Neural-network predictions (not first-principles results)

## Cr6Mg23Si [Fm-3m]
ML-r2SCAN meta-GGA results
largest atomic moment: 3.68 μB

## Ca2 Ga3 Nb9 Nd6 O42 Sr4 [P-1]
ML-r2SCAN+U results
density: 5.87 g/cm³

## Cu8 Pt5 Sb12 Zn15 [Cm]
ML-r2SCAN meta-GGA results
permittivity at 633 nm (ε1): 4.7

## Ba1 Sb2 [P-1]
ML-r2SCAN shifted to the HSE06 gap results
refractive index at long wavelengths: 3.84